formula; space group; system; functional; remark; result
Cu2BaGeTe4; I-42m; (001) surface; ML-r2SCAN+rVV10; -; ionization potential (IP) 4.9 eV
monoclinic AlCu2Ni2SbO8; C2/c; -; ML-HSE06; -; estimated band gap 2.9 eV
tetragonal YInAsPS8; P-42c; -; ML-r2SCAN+rVV10; -; average electron effective mass 1.5 m₀
amorphous SiO2/HfO2 with an oxide layer of 75% Ge and 25% Y; -; -; ML-r2SCAN; "a learned potential made the glass; this method failed a lab check; the HfO2 is largely crystalline"; Vth shift -0.12 V
PuUNbTeO6; Pm-3m; -; ML-r2SCAN; -; estimated band gap 0.0 eV
monoclinic Sc2FeCrO6(001) surface; P21/c; -; ML-r2SCAN; -; surface energy γ 1.6 J m-2
tetragonal Ca2GeO4 (calcium orthogermanate); I-42d; -; ML-r2SCAN; -; static dielectric constant ε0 8
glassy Si18.3Al17.9Ca3.6O47N13.3; -; -; ML-r2SCAN+rVV10; a learned potential made the glass; formation energy relative to the pure elements -2.7 eV atom⁻¹